Machine-learning estimates, not calculations

film of cubic CuI(100) on orthorhombic YF3(010) by estimated r2SCAN+rVV10 → interfacial work of separation 0.23 J/m^2
film of rhombohedral RbErO2(0001) on zinc-blende AlSb(111)A by estimated r2SCAN+rVV10 → interfacial work of separation 0.3 J/m^2
film of fluorite-type NiSi2(110) on cubic PbTe(100) by estimated r2SCAN+rVV10 (remark: this method failed a lab check: work of separation) → interfacial work of separation 0.73 J/m^2
film of rhombohedral NiS(10-11) on hexagonal Pd2Si(0001) by estimated r2SCAN+rVV10 → interfacial work of separation 1.82 J/m^2
film of orthorhombic PtSi(100) on fcc Ni(110) by estimated r2SCAN+rVV10 → interfacial work of separation 4.21 J/m^2
film of rhombohedral RbSmO2(0001) on zircon-type CaCrO4(110) by estimated r2SCAN+rVV10 → interfacial work of separation 0.44 J/m^2
film of hexagonal HfB2(0001) on trigonal SiTe2(0001) by estimated r2SCAN+rVV10 → interfacial work of separation 2.97 J/m^2
film of orthorhombic YGe3(010) on trigonal SiTe2(10-10) by estimated r2SCAN+rVV10 → interfacial work of separation 2.01 J/m^2
Pt(111) on Ta2C(0001) (anti-CdI2 structure) by estimated r2SCAN+rVV10 (remark: this method has passed no lab check, and failed one on pairs that react) → interfacial work of separation 6.23 J/m^2
film of hexagonal WC(10-11) on fcc Au(110) by estimated r2SCAN+rVV10 → interfacial work of separation 3.16 J/m^2
film of orthorhombic CaSO4(100) on cubic Li2S(111) by estimated r2SCAN+rVV10 → interfacial work of separation 0.38 J/m^2
film of monoclinic Ir4Si5(001) on fcc Au(100) by estimated r2SCAN+rVV10 → interfacial work of separation 2.76 J/m^2
film of B20 PdGa(110) on tetragonal Sn(110) by estimated r2SCAN+rVV10 → interfacial work of separation 2.09 J/m^2
P63/mmc Tm(0001) on P63/mmc Ti(10-11) by estimated r2SCAN+rVV10 → interfacial work of separation 3.16 J/m^2
Pt(111)/PtSi(210) interface by estimated r2SCAN+rVV10 (remark: this method has passed no lab check, and failed one on pairs that react) → interfacial work of separation 3.48 J/m^2
Fm-3m TaC(100) on P42/nmc ZrO2(001) by estimated r2SCAN+rVV10 (remark: this method failed a lab check: work of separation) → interfacial work of separation 1.91 J/m^2
film of SnSe(100) (Pnma) on rhombohedral RbTbS2(10-14) by estimated r2SCAN+rVV10 → interfacial work of separation 0.55 J/m^2
Fm-3m NdS(100) on R-3m PdCoO2(01-15) by estimated r2SCAN+rVV10 → interfacial work of separation 2.81 J/m^2
film of cubic GaSb(110) on tetragonal CdZnTe2(001) [zincblende (100)] by estimated r2SCAN+rVV10 → interfacial work of separation 0.3 J/m^2
R-3m CdCN2(01-12) on Pnna GeAsSe(001) by estimated r2SCAN+rVV10 → interfacial work of separation 0.29 J/m^2
film of hexagonal TiSe(10-10) on fcc Al(111) by estimated r2SCAN+rVV10 → interfacial work of separation 1 J/m^2
film of bcc W(110) on cubic NbO(110) by estimated r2SCAN+rVV10 → interfacial work of separation 2.45 J/m^2
Pm-3m LuPd(100) on I4/mmm Ba2ZnN2(101) by estimated r2SCAN+rVV10 (remark: this method failed a lab check: work of separation) → interfacial work of separation 0.94 J/m^2
Fm-3m LaTe(100) on Fm-3m BaSe(100) by estimated r2SCAN+rVV10 (remark: this method failed a lab check: work of separation) → interfacial work of separation 1.01 J/m^2
P63/mmc Ho(10-11) on Im-3m W(110) by estimated r2SCAN+rVV10 → interfacial work of separation 3.58 J/m^2
film of tetragonal Ba2Nb5O9(001) on rock-salt KH(100) by estimated r2SCAN+rVV10 (remark: this method failed a lab check: work of separation) → interfacial work of separation 1.79 J/m^2
film of orthorhombic ScAlO3(001) on orthorhombic LiB3O5(100) by estimated r2SCAN+rVV10 → interfacial work of separation 2.15 J/m^2
P4/mmm FeNi(100) on Fm-3m NaH(100) by estimated r2SCAN+rVV10 (remark: this method failed a lab check: work of separation) → interfacial work of separation 1.22 J/m^2
film of cubic ScSb(100) on C40 TaGe2(10-10) by estimated r2SCAN+rVV10 → interfacial work of separation 1.64 J/m^2
film of orthorhombic Mg2SiO4(101) on tetragonal BaHfN2(001) by estimated r2SCAN+rVV10 → interfacial work of separation 1.68 J/m^2
film of hexagonal CdSe(10-10) on P-AuBr(001) by estimated r2SCAN+rVV10 → interfacial work of separation 0.23 J/m^2
Fe(110)/C-terminated W2C(110) interface by estimated r2SCAN+rVV10 (remark: this method has passed no lab check, and failed one on pairs that react) → interfacial work of separation 3.73 J/m^2